Calculated results with some random noise added

| Compound | System | Functional | Result |
|---|---|---|---|
| periclase (MgO) | B on Mg's site | approximate HSE06 | position of the +1/0 level above the VBM 5.74 eV |
| bulk 2H-WSe2 | Se vacancy in the first coordination shell of N at a site normally held by Se | approximate HSE06 | thermodynamic +1/0 level above the valence band 0.5 eV |